Machine-learning estimates, not calculations

monoclinic hafnium oxide (space group P2₁/c, No. 14), C_O-P_Hf pair by ML-predicted HSE06 => binding energy (positive if they attract) (C_O(-2) + P_Hf(-1) → C_O–P_Hf(-3)) 0.75 eV